orthorhombic BaMgSb (space group Pmna)
functional: ML-r²SCAN+rVV10
remark: without LO-TO splitting
top zone-centre optical mode: 247 1/cm

cubic SrFe2O4 (space group Fd-3m)
functional: ML-r²SCAN+U
remark: without LO-TO splitting
top zone-centre optical mode: 645 1/cm

tetragonal RbMoO(AsO4)Cl (space group P4/nmm)
functional: ML-r²SCAN+U
remark: without LO-TO splitting
top zone-centre optical mode: 1002 1/cm

rhombohedral SrCaSnIrO6 (space group R3)
functional: ML-DFT-r2SCAN
remark: without LO-TO splitting
top zone-centre optical mode: 721 1/cm